Properties predicted by machine learning for possibly hypothetical materials (not simulated directly).

* Y15AuSi16 (Cmm2): ML-r2SCAN phonon-limited resistivity at 300 K 71 μΩ cm
* hexagonal Bi3Ni6VSc12Hf6 (P-62m): ML-r2SCAN phonon-limited resistivity at 300 K 159 μΩ cm
* orthorhombic Y3As2Te (Immm): ML-PBEsol phonon-limited resistivity at 300 K 18.2 μΩ cm
* monoclinic CoHf2C2 (C2/m): ML-PBEsol phonon-limited resistivity at 300 K 36.1 μΩ cm
* Pd8Ge (I4/mmm): ML-r2SCAN phonon-limited resistivity at 300 K 14.6 μΩ cm
* cubic SnZr3C (Pm-3m): ML-PBEsol + SOC phonon-limited resistivity at 300 K 64 μΩ cm
* La2MnInN5 (I4/mcm): ML-PBEsol + SOC phonon-limited resistivity at 300 K 135 μΩ cm
* tetragonal Al4Mn2PtLi (P4/mmm): ML-PBEsol phonon-limited resistivity at 300 K 18.9 μΩ cm